Within ML-r2SCAN, Hf5AuPb2 (space group I4/mcm) is found to have a reflectance at 550 nm of 46 %. Within ML-r2SCAN+rVV10, CdIn4As4Te (space group R-3) is found to have an E(VB) − E(VB−1) of 0.00 eV. Within ML-r2SCAN, intermetallic La2Fe3Ni4Ga3 (space group P6/mmm, No. 191) is found to have a largest site-resolved magnetic moment of 2.8 μ_B. the calcium indium tin hydride CaInSnH (space group P3m1, No. 156) was studied in ML-r2SCAN shifted to the HSE06 gap, where its estimated absorption onset energy minus bandgap equals 0.73 eV.